## C$_{18}$H$_{30}$Cl$_2$O$_2$Se$_2$PtS$_2$ in P$\bar{1}$
ML-r²SCAN+rVV10 results
gap to the next-higher conduction band: 0.32 eV

## Sc$_4$RuSi$_2$ in R$\bar{3}$m
ML-r2SCAN results
electronic DOS g(E$_F$): 0.541 per eV per atom

## KC2(PO4)3 in R-3c
ML-r2SCAN results
vibrational free energy at 1000 K: -130 meV/atom

## LaRh2As2 in I4/mmm
ML-r2SCAN results
density ρ: 8.74 g/cm^3

## Ti$_8$Ga$_5$CuP$_2$ in Pmma
ML-r2SCAN results
light transmittance τ$_v$ of a 10 nm layer: 24.8 %

## InVAt$_6$ in P$\bar{3}$1m
ML-r²SCAN+rVV10 results
electron mass m* in the basal (ab) plane: 2.79 m0

## Zr$_4$SiSb$_7$ in Pm
ML-r2SCAN results
ħω_p,min: 1.02 eV

## Ti$_3$RhAl$_3$ in P3m1
ML-r2SCAN results
B/G: 1.86